ML-r2SCAN meta-GGA gives Al alloyed with Ta (T = 500 K) a free energy of segregation to grain boundaries of -0.32 eV.

ML-r2SCAN meta-GGA predicts that Al5P3Te3 in #9 has a bulk modulus of 56 GPa.

ML-HSE06 + spin-orbit coupling predicts that the junction between AlGaP (Al content 68.75%) and In0.5Ga0.5As0.3125P0.6875, pseudomorphic on GaAs(110) (remark: this method failed a lab check) has a hole barrier from the first layer into the second of -0.52 eV.

ML-r2SCAN meta-GGA gives Au2PdAl in #69 a plasma frequency of 5.96 eV.

ML-r²SCAN+rVV10 with HSE06 band edges gives a Nd2O2S(0001) (P-3m1)/SrF2(111) (Fm-3m) heterostructure (remark: 4f levels left out) a valence offset (film less substrate) of 3.97 eV.

ML-r²SCAN+rVV10 predicts that the YI3 bilayer (remark: this method failed a lab check) has a work of separation of 0.171 J/m².

ML-r²SCAN with HSE06 band edges predicts that ZrSi on SiGe(110) (remark: this method failed a lab check) has an electron barrier of 0.58 eV.

ML-r²SCAN+rVV10 predicts that a neutral Sn vacancy in AuInSnS3 in Cmcm (Sn-rich) has a formation energy of 2.35 eV.

ML-HSE06 hybrid DFT gives chlorine incorporated on the oxygen sublattice in Mg3SeO6 in #55 (remark: further charges may be stable) a transition level above valence band (+1/0) of 3.36 eV.

ML-HSE06 hybrid DFT predicts that MgIn2Se4 in #82 has a predicted band gap of 2.30 eV.

ML-r2SCAN meta-GGA predicts that C15H21BrO in #4 has a static dielectric constant of 3.66.

ML-HSE06 hybrid DFT predicts that lutetium on the lanthanum site in LaLuS3 in #63 (remark: further charges may be stable) has a transition level above valence band (+1/0) of 0.01 eV.

ML-r²SCAN+rVV10 with HSE06 band edges predicts that Y(0001) on Ta2O5(111) (B-type pentoxide structure) has an electron barrier of 0.54 eV.

ML-r2SCAN meta-GGA gives Ca2AgMoO6 in P21/c a predicted band gap of 0.37 eV.

ML-r2SCAN meta-GGA gives a neutral nitrogen-site vacancy in Sn3O3N2 in #63 (N-rich regime) a formation energy of 1.59 eV.

ML-r²SCAN+rVV10 predicts that the (103) Cu6ZnGe surface in #123 has a surface energy of 1.63 J/m².